Estimates, from a fitted model

# ML-estimated atomic volume [Å³/atom]; ML-estimated Debye characteristic temperature [K]
sodium magnesium niobium oxide (NaMg<sub>4</sub>Nb<sub>3</sub>O<sub>12</sub>) (space group #122) | 11.17, 580
CsV2HWO9 | 15.14, 283
Pd-Os compound Pd<sub>8</sub>Os | 14.57, 290
magnesium platinum fluoride (MgPtF<sub>6</sub>) | 12.26, 324
Ce-Ho-Mg-Zn compound Ce<sub>0.95</sub>Ho<sub>0.05</sub>MgZn<sub>2</sub> | 21.6, 262
La<sub>10</sub>Ge<sub>5</sub>Mo<sub>4</sub> | 26.7, 195
Na<sub>3</sub>CdBCN<sub>4</sub> | 13.88, 340
As<sub>2</sub>S<sub>2</sub>O<sub>3</sub> | 18.45, 219
Sr<sub>2</sub>MnAs<sub>2</sub>HO<sub>9</sub> | 13.16, 376
rubidium iron phosphide (Rb<sub>2</sub>FeP<sub>2</sub>) | 28.5, 206
SnH<sub>7</sub>C<sub>3</sub>SeBrO | 13.64, 190
LiNaFeSn<sub>4</sub>O<sub>10</sub> | 11.73, 463
Li2O5 | 9.71, 467
LaCo<sub>3</sub>B<sub>4</sub>O<sub>12</sub> | 9.66, 541
Nd<sub>3</sub>W(FS<sub>2</sub>)<sub>3</sub> | 18.97, 293
KPr2CuS4 | 24.5, 267